Crystal; Space group; Theory; Energy of formation [eV/atom]
MgTaB4; Immm; ML-r2SCAN; -0.50